Compound, Method, Remark, n-type Schottky barrier [eV]
LaH2/β-Ga2O3 (100) Schottky contact, ML-r2SCAN with HSE06 band edges, this method failed a lab check, 0.02
ZrC/Ge (001) Schottky contact, ML-r2SCAN with HSE06 band edges, this method failed a lab check, 0.41
NiGa/GaN (0001) Schottky contact, ML-r2SCAN with HSE06 band edges, this method failed a lab check, 1.20
LaTe/GaP (001) Schottky contact, ML-r2SCAN with HSE06 band edges, this method failed a lab check, 1.08
Zr/Ge (001) Schottky contact, ML-r2SCAN with HSE06 band edges, this method failed a lab check, 0.38
Zr2Ag/InAlAs2 (001) Schottky contact, ML-r2SCAN with HSE06 band edges, this method failed a lab check, 0.37
ScNiSi on 4H-SiC(0001), ML-r2SCAN with HSE06 band edges, this method failed a lab check, 1.29
HfRu/CdTe (001) Schottky contact, ML-r2SCAN with HSE06 band edges, this method failed a lab check, 0.46
ScSb/6H-SiC (000-1) Schottky contact, ML-r2SCAN with HSE06 band edges, this method failed a lab check, 1.54
PtZn/AlP (001) Schottky contact, ML-r2SCAN with HSE06 band edges, this method failed a lab check, 0.77
ZrSi on β-Ga2O3(100), ML-r2SCAN with HSE06 band edges, this method failed a lab check, 0.13
TiAl3/InAs (110) Schottky contact, ML-r2SCAN with HSE06 band edges, this method failed a lab check, -0.51
LaC2 on ZnTe(110), ML-r2SCAN with HSE06 band edges, this method failed a lab check, 0.62
Cr3Ga/InAlAs2 (001) Schottky contact, ML-r2SCAN with HSE06 band edges, this method failed a lab check, 0.54
Zr3Ir/3C-SiC (001) Schottky contact, ML-r2SCAN with HSE06 band edges, this method failed a lab check, 0.34
TaCr2/GaN (000-1) Schottky contact, ML-r2SCAN with HSE06 band edges, this method failed a lab check, 0.67
Y3Au2 on AlN(0001), ML-r2SCAN with HSE06 band edges, this method failed a lab check, 2.56
PdGe/AlN (000-1) Schottky contact, ML-r2SCAN with HSE06 band edges, this method failed a lab check, 3.00
"NbC/Si (110) Schottky contact, with Mo segregated at the interface", ML-r2SCAN with HSE06 band edges, this method failed a lab check, 0.38
Ba/GaN (0001) Schottky contact, ML-r2SCAN with HSE06 band edges, this method failed a lab check, 0.23
TiGe2/β-Ga2O3 (100) Schottky contact, ML-r2SCAN with HSE06 band edges, this method failed a lab check, 0.28
YZn12 on O-terminated diamond(001), ML-r2SCAN with HSE06 band edges, this method failed a lab check, 3.76
GdSi2 on AlGaN2(0001), ML-r2SCAN with HSE06 band edges, this method failed a lab check; 4f levels left out, 1.11
Pd3P/Si (110) Schottky contact, ML-r2SCAN with HSE06 band edges, this method failed a lab check, 0.59
ScCu/H-terminated diamond (111) Schottky contact, ML-r2SCAN with HSE06 band edges, this method failed a lab check, 4.20
Cd on GaN(000-1), ML-r2SCAN with HSE06 band edges, this method failed a lab check, 2.14
RuB2/CdS (000-1) Schottky contact, ML-r2SCAN with HSE06 band edges, this method failed a lab check, 0.25
TiIr/diamond (001) Schottky contact, ML-r2SCAN with HSE06 band edges, this method failed a lab check, 4.00
"ZrW2/Si (001) Schottky contact, with Cl segregated at the interface", ML-r2SCAN with HSE06 band edges, this method failed a lab check, 0.32
YPt3/diamond (110) Schottky contact, ML-r2SCAN with HSE06 band edges, this method failed a lab check, 4.14
Zr2Si/InGaP2 (001) Schottky contact, ML-r2SCAN with HSE06 band edges, this method failed a lab check, 0.75
RhTe2/Ge (111) Schottky contact, ML-r2SCAN with HSE06 band edges, this method failed a lab check, 0.60